Rough figures, taken from calculations and perturbed at random.

The energy of segregation from the bulk for the Sb impurity occupying Si site 1 in the amorphous Ti0.50Si0.50 contact film on Si (sample 12, neighbouring atoms: 2 Ti and 2 Si), according to approximate r²SCAN (VASP, relaxed, spin orbit: False), is -1.04 eV.
The short answer is that the approximate r²SCAN with HSE06 band edges Φ_Bp for Ru2Si/Si (111), with segregated Ir (remark: this method failed its lab check) is 0.35 eV.
Going by approximate HSE06, the impurity segregation energy (interface minus bulk AlN) for Fe in place of Al or Ga at the interface of AlN on GaN(0001) (2.85×10¹⁴ per cm²) should be -0.03 eV.
Approximate r2SCAN migration barrier in all three dimensions for Te migration by the vacancy mechanism in C (Fd-3m, diamond-cubic, on C's site, paired with a vacancy of C, charge 0) (remark: r2SCAN's barrier changed by -0.51 eV from the smaller supercell to the larger, so it may not be converged in the cell's size): 10.7 eV.
